Task: estimate the ML-HSE06+SOC result for In0.4375Ga0.5625As0.5625P0.4375/Al0.5Ga0.5As on InAs(001) (remark: this method failed a lab check).
Answer: ΔE_v (In0.4375Ga0.5625As0.5625P0.4375 relative to Al0.5Ga0.5As) 0.04 eV

Task: estimate the ML-HSE06+SOC result for the interface of Hg0.1875Mg0.8125Te with Zn0.1875Mg0.8125Te on a (001) Cd0.8125Mg0.1875Te substrate (remark: this method failed a lab check).
Answer: ΔE_v (Hg0.1875Mg0.8125Te relative to Zn0.1875Mg0.8125Te) 0.08 eV